To the reader: each result here is what a machine-learned model estimates the named functional would give, not a calculation or measurement. Some random noise has been added.

In this work, the E_bind for neutral defects (positive = bound) for interstitial Co next to interstitial Cu in zinc-blende SiGe (F-43m, an ordered alloy) at the ML-estimated HSE level is 0.8 eV.
ML-estimated r2SCAN+rVV10 puts the relaxed film-substrate work of separation for Ni (001) bonded to PtCoO2 (01-12) with S at 0.23 monolayer coverage in between (remark: this method has passed no lab check, and failed one on pairs that react) at 1.45 J/m2.
Using ML-estimated r²SCAN, we find that the work of adhesion (energy per area to part the interface into relaxed surfaces, leaving the impurity where the energy is lower) for Bi (0001) on Ta-terminated TaB2 (0001) with a sheet density of 6.5e14 Cl atoms per cm² where the two meet (remark: not checked against measurements) is 0.14 J/m2.
The predicted E_b (positive if bound) for neutral defects for a vacancy of W next to As on Se's site in 2H-WSe2 (P63/mmc), using ML-estimated HSE, is 0.8 eV.
